Values estimated by a neural network for possibly hypothetical materials (not simulated directly):

[ML-r2SCAN with HSE06 band edges] MoNdO4Br (space group No. 2), S on the O site (remark: further charges may be stable; 4f levels left out): (0/1-) defect level above the top of the valence band = 2.70 eV
[ML-r2SCAN+rVV10 with HSE06 band edges] MgTe2 (space group Pa-3), N on Te's site (remark: further charges may be stable): (0/1-) defect level above the top of the valence band = 0.05 eV
[ML-r2SCAN+rVV10 with HSE06 band edges] ordered Mg0.5Cd0.5Te (space group No. 160), Li on the Cd site (remark: further charges may be stable): (0/1-) defect level above the top of the valence band = 0.20 eV
[ML-HSE] GeSb2Te4 (GST124) (space group No. 160), Al on the Ge site (remark: further charges may be stable): (0/1-) defect level above the top of the valence band = 0.18 eV
[ML-r2SCAN with HSE06 band edges] Cu6Fe3AlF24 (space group No. 58), interstitial F (remark: further charges may be stable): (0/1-) defect level above the top of the valence band = 1.78 eV
[ML-HSE] SnMg2GeN4 (space group No. 26), Bi on the Ge site (remark: further charges may be stable): (0/1-) defect level above the top of the valence band = 2.36 eV
[ML-HSE] Sr3MoO6 (space group Cmc21), Mo on Sr's site (remark: further charges may be stable): (0/1-) defect level above the top of the valence band = 3.63 eV
[ML-r2SCAN with HSE06 band edges] CaYBO3F2 (space group No. 190), O-on-F antisite defect (remark: further charges may be stable): (0/1-) defect level above the top of the valence band = 1.95 eV
[ML-DD-RSH-CAM] Li2PdO2 (space group Immm), interstitial H (remark: further charges may be stable): (0/1-) defect level above the top of the valence band = 3.50 eV
[ML-r2SCAN with HSE06 band edges] Zr2N2S (space group No. 167), Ho on the Zr site (remark: further charges may be stable; 4f levels left out): (0/1-) defect level above the top of the valence band = 0.00 eV
[ML-HSE] BPS4 (boron thiophosphate) (space group No. 23), Zn on the B site (remark: further charges may be stable): (0/1-) defect level above the top of the valence band = 0.63 eV
[ML-r2SCAN with HSE06 band edges] wurtz-stannite CdLi2GeS4, Li-site vacancy (remark: further charges may be stable): (0/1-) defect level above the top of the valence band = 0.90 eV
[ML-HSE] Sr2PO3N (space group No. 62), Li on the Sr site (remark: further charges may be stable): (0/1-) defect level above the top of the valence band = 0.78 eV
[ML-r2SCAN with HSE06 band edges] AgYSe2 (space group No. 19), As on the Se site (remark: further charges may be stable): (0/1-) defect level above the top of the valence band = 0.38 eV
[ML-r2SCAN with HSE06 band edges] Bi2PdRuHf2 (space group No. 122), Sb on the Bi site (remark: further charges may be stable): (0/1-) defect level above the top of the valence band = 0.76 eV
[ML-r2SCAN with HSE06 band edges] NiGa2O4 (nickel gallate) (space group No. 227), Mn on the Ga site (remark: further charges may be stable): (0/1-) defect level above the top of the valence band = 3.08 eV
[ML-HSE] SnSrN2 (space group No. 122), Ge on the Sn site (remark: further charges may be stable): (0/1-) defect level above the top of the valence band = 2.59 eV
[ML-HSE] ordered Ga0.5Al0.5Sb (space group No. 122), Cu on the Ga site (remark: further charges may be stable): (0/1-) defect level above the top of the valence band = 0.05 eV
[ML-HSE] GaInCo2S4 (space group No. 82), Co-site vacancy (remark: further charges may be stable): (0/1-) defect level above the top of the valence band = 0.67 eV
[ML-HSE] YCr2Se4 (space group C2/c), Se vacancy (remark: further charges may be stable): (0/1-) defect level above the top of the valence band = 1.02 eV
[ML-HSE] dolomite-type MgSnB2O6, Li on the Mg site (remark: further charges may be stable): (0/1-) defect level above the top of the valence band = 0.78 eV
[ML-r2SCAN+rVV10 with HSE06 band edges] Lu2S6O21 (space group P-4m2), N on O's site (remark: further charges may be stable): (0/1-) defect level above the top of the valence band = 2.64 eV
[ML-HSE] AlHCO2 (space group No. 52), O-site vacancy (remark: further charges may be stable): (0/1-) defect level above the top of the valence band = 5.10 eV
[ML-r2SCAN with HSE06 band edges] Ba2GaTaO6 (space group P21/c), Mg on Ga's site (remark: further charges may be stable): (0/1-) defect level above the top of the valence band = 0.64 eV
[ML-HSE] H2C2O4 (space group P21/c), C vacancy (remark: further charges may be stable): (0/1-) defect level above the top of the valence band = 2.82 eV
[ML-r2SCAN+rVV10 with HSE06 band edges] As2Se3 (space group C2/m), As on Se's site (remark: further charges may be stable): (0/1-) defect level above the top of the valence band = 0.20 eV
[ML-r2SCAN with HSE06 band edges] CuZn2InSe4 (space group I-42m), As on Se's site (remark: further charges may be stable): (0/1-) defect level above the top of the valence band = 0.51 eV
[ML-r2SCAN with HSE06 band edges] AlLi3S3 (space group No. 62), P on the S site (remark: further charges may be stable): (0/1-) defect level above the top of the valence band = 2.00 eV
[ML-r2SCAN with HSE06 band edges] YGdH2O2 (space group No. 26), Y-on-H antisite defect (remark: further charges may be stable): (0/1-) defect level above the top of the valence band = 3.78 eV
[ML-DD-RSH-CAM] ordered Ge0.3125Si0.6875 (space group No. 1), N on the Ge site (remark: further charges may be stable): (0/1-) defect level above the top of the valence band = 0.69 eV
[ML-r2SCAN with HSE06 band edges] DyRbO2 (space group No. 166), Mg on the Dy site (remark: further charges may be stable; 4f levels left out): (0/1-) defect level above the top of the valence band = 1.19 eV
[ML-r2SCAN+rVV10 with HSE06 band edges] CdCu2GeTe2Se2 (space group No. 42), Li on the Cd site (remark: further charges may be stable): (0/1-) defect level above the top of the valence band = 0.03 eV